Formula & Space group & Functional & Effective mass (holes) [m₀] \\
\hline
CoF$_{6}$Na$_{2}$Ni & P4/mmm, tetragonal & ML-r2SCAN+U & 11.9 \\
BKLi$_{2}$N$_{2}$ & I4/mmm, tetragonal & ML-DFT (r2SCAN) & 1.75 \\
HfLi$_{5}$O$_{8}$Rh$_{3}$ & P$\bar{1}$, triclinic & ML-DFT (r2SCAN) & 4.3 \\
C$_{11}$H$_{15}$GdO$_{3}$ & P$\bar{1}$, triclinic & ML-r2SCAN+rVV10 & 8.5 \\
AsBiMgO & P4/nmm, tetragonal & ML-DFT (r2SCAN) & 0.232 \\
ordered K$_{0.5}$Rb$_{1.5}$PtI$_{3}$Br$_{3}$ & P1, triclinic & ML-r2SCAN+rVV10 & 1.76 \\
Li$_{2}$O$_{8}$W$_{2}$Zn & P$\bar{1}$, triclinic & ML-DFT (r2SCAN) & 2.80 \\
AgO$_{4}$PSi & I$\bar{4}$, tetragonal & ML-DFT (r2SCAN) & 3.9 \\